Surrogate-model predictions (not simulated directly):

## Ti5MoSc6 (space group Cmmm)
ML-DFT (r2SCAN) results
Drude plasma frequency: 2.06 eV

## TaW5 (010) (space group Cmmm)
ML-RPBE results
DFT-RPBE adsorption energy E_ads of H: -0.77 eV

## CuAu(101) bonded to ThO2(110)
ML-r2SCAN+rVV10 with HSE06 band edges results
electron barrier height: 3.58 eV

## Dy3AlO6 (space group Cmc21)
ML-DFT (r2SCAN) results
total (electronic + ionic) dielectric constant: 13.0

## SnNb2O6 (tin niobate) (space group R3m)
ML-r2SCANh results
remark: without LO-TO splitting
ω_max(Γ): 948 cm⁻¹

## PrCo2Al8 (space group Pbam)
ML-DFT (r2SCAN) results
formation enthalpy: -0.45 eV atom⁻¹

## 1L SnSe2 on a 1T-TaS2 electrode
ML-r2SCAN+rVV10 results
ideal work of separation (unrelaxed): 0.25 J/m²

## K3Bi(0001) contacted by Cd(0001)
ML-r2SCAN+rVV10 with HSE06 band edges results
remark: this method failed a lab check
electron barrier height: -0.25 eV

## ZrMnAl2 (space group P4/mmm), (102) surface
ML-DFT (r2SCAN) results
E_surf: 1.61 J/m²

## interface between PdSn and Si(110), with La segregation
ML-r2SCAN with HSE06 band edges results
remark: this method failed a lab check
electron barrier height: 0.54 eV

## CaF2(111)/Rb2SnCl6(100) junction
ML-r2SCAN+rVV10 results
remark: this method failed a lab check
work of interfacial separation: 0.20 J/m²

## Pb2V2O7 (lead(II) pyrovanadate) (space group P-4)
ML-DFT (r2SCAN) results
hole mass: 2.32 mₑ